CeHBrCl (P6_3mc, #186) by ML-HSE06 hybrid DFT => predicted band gap 4.0 eV
GaCO3Cl2F (P-1, #2) by ML-HSE06 hybrid DFT => predicted band gap 5.5 eV
Sc2Al6Zn3Te15 (P-1) by ML-GW (G0W0 from r²SCAN) => predicted band gap 2.2 eV
Fr2NaSbCl6 (Fm-3m, #225) by ML-HSE06 hybrid DFT => predicted band gap 3.9 eV
LiNbGe2I3Br5 (C2/m, #12) by ML-HSE06+D3 => predicted band gap 1.4 eV
Ta4Nb2C3P3 (C2/c, #15) by ML-HSE06 hybrid DFT => predicted band gap 0.0 eV
CdC2As4H8S2Br2 (Pnma, #62) by ML-HSE06 hybrid DFT => predicted band gap 3.4 eV
Y2TiGeO7 (P2221) by ML-DD-r²SCANH with spin-orbit coupling => predicted band gap 6.0 eV
AgUF6 (I4_1md, #109) by ML-HSE06 hybrid DFT => predicted band gap 3.4 eV
Bi2BeSb2O9 (Cc) by ML-HSE06 hybrid DFT => predicted band gap 3.9 eV
Y3AsS3 (I4_132, #214) by ML-HSE06 hybrid DFT => predicted band gap 1.2 eV
MgMnSe2 (R-3m, #166) by ML-HSE06 hybrid DFT => predicted band gap 2.4 eV